Surrogate-model predictions

estimated r²SCAN+rVV10 gives an orthorhombic strontium hafnate (001)/orthorhombic strontium pyroniobate (010) junction an ideal work of separation (W$_{sep}$) of 1.1 J m⁻².
estimated r²SCAN+rVV10 predicts that a cubic ruthenium monosilicide (110)/orthorhombic silver selenate (111) junction has an ideal work of separation (W$_{sep}$) of 1.6 J m⁻².
estimated r²SCAN+rVV10 gives a tetragonal SrNb$_4$O$_6$ (001)/tetragonal titanium diantimonide (110) junction an ideal work of separation (W$_{sep}$) of 1.3 J m⁻².
estimated r²SCAN+rVV10 predicts that Pnma Ir2Si(100) on Cmc21 Sr2Nb2O7(010) (remark: this method failed a lab check: work of separation) has an ideal work of separation (W$_{sep}$) of 0.9 J m⁻².